Estimates from a network trained on simulations.

ML-r²SCAN predicts that Co3Ni4H3 in R-3m has a shear modulus of 95 GPa.
ML-r2SCAN+rVV10 gives the Sr-La-Ir-Au compound Sr21La3Ir4Au4 in Cm, #8 a shear modulus of 9.8 GPa.
ML-r²SCAN predicts that K4AtO5 in I4 has a shear modulus of 18.2 GPa.
ML-r²SCAN predicts that Tl2SrTe2 in R-3m has a shear modulus of 12.7 GPa.